Machine-learning estimates for materials that may not exist (not simulated directly)

With ML-DFT-r2SCAN, we obtain for a Ba3Ga2O6(112) slab in I4/mmm, #139 (from the bulk band edges) a valence band maximum below the vacuum level of 3.73 eV.
Calculations on a Be (0001)/OsO2 (110) (rutile structure) stack with ML-r²SCAN+rVV10 (remark: this method failed a lab check) yield a work of separation (WoS) of 3.24 J m⁻².
With ML-r²SCAN on a learned potential's paths, we obtain for interstitial Ba diffusion in barium tetragermanate-type BaSi4O9 in P321, #150 (ion charge: 2, path: the easiest) a migration barrier of 2.59 eV.
Calculations on the trigonal SrMg2Sb2 (0001)/tetragonal Ca2ZnN2 (001) interface with ML-r²SCAN+rVV10 with HSE06 band edges yield a hole barrier from SrMg2Sb2 into Ca2ZnN2 of 0.70 eV.